Surrogate-model predictions

With ML-predicted HSE06, we obtain for a nearest-neighbor pair of an extra, interstitial N atom and Sc substituting for Si in 4H-SiC [P63mc] an energy released by the reaction Sc_Si(-1) + N_i(+1) → Sc_Si–N_i(0) of 1.2 eV.
Calculations on Ge on Zr's site next to P on O's site in monoclinic ZrO2 [P21/c] with ML-HSE06 yield a binding energy with the Fermi level at the conduction band's bottom of 0.11 eV.
Calculations on a nearest-neighbor pair of an extra, interstitial oxygen atom and aluminum in place of one hafnium atom in monoclinic HfO2 with ML-HSE06 yield a binding energy (positive if they attract) (Al_Hf(-1) + O_i(+1) → Al_Hf–O_i(0)) of 1.2 eV.
Calculations on Ta migration by the interstitial mechanism in Al2O3 [R-3c] (corundum, charge +3) with estimated r2SCAN yield a kinetic barrier to long-range diffusion of 3.43 eV.